Crystal  Theory  Specific interfacial energy [J/m²]
ZrNi3/CdZnTe2(001) metal-semiconductor junction  ML-r²SCAN  0.88
HfRu/Ge(001) metal-semiconductor junction  ML-r²SCAN  1.13
TiB/GaN(000-1) metal-semiconductor junction  ML-r²SCAN  -0.08
ScRu on ZnTe(001)  ML-r²SCAN  -0.26
Sc2Pt/AlGaN2(000-1) metal-semiconductor junction  ML-r²SCAN  -0.61
PtSn2 on InAs(001)  ML-r²SCAN  0.73
Ca on GaN(000-1)  ML-r²SCAN  -0.24
TiAl3 on Si(001), with segregated W  ML-r²SCAN  0.98
NiGa/Ga2AsP(001) metal-semiconductor junction  ML-r²SCAN  1.00
Ta2AlC/ZnO(000-1) metal-semiconductor junction  ML-r²SCAN  -3.30
Ni2B on Ge(110)  ML-r²SCAN  0.95
La3In/Si(111) metal-semiconductor junction  ML-r²SCAN  -0.83
PdSn/ZnO(000-1) metal-semiconductor junction  ML-r²SCAN  1.30
TiCu2Al/InP(001) metal-semiconductor junction  ML-r²SCAN  0.53
Ni3Si/3C-SiC(001) metal-semiconductor junction  ML-r²SCAN  1.68
Dy/In2AsP(001) metal-semiconductor junction  ML-r²SCAN  -3.56
Ti3Pd5 on Ga2AsSb(110)  ML-r²SCAN  0.19
ScNiSi/4H-SiC(000-1) metal-semiconductor junction  ML-r²SCAN  1.69
YGa2/InAs(001) metal-semiconductor junction  ML-r²SCAN  -0.04
VP4/InGaAs2(110) metal-semiconductor junction  ML-r²SCAN  1.05
PtGe/F-terminated diamond(111) metal-semiconductor junction  ML-r²SCAN  -4.52
ScPd2Ga/F-terminated diamond(001) metal-semiconductor junction  ML-r²SCAN  -2.87
BePd/CdZnTe2(001) metal-semiconductor junction  ML-r²SCAN  0.87
Pd3P/F-terminated diamond(110) metal-semiconductor junction  ML-r²SCAN  -3.64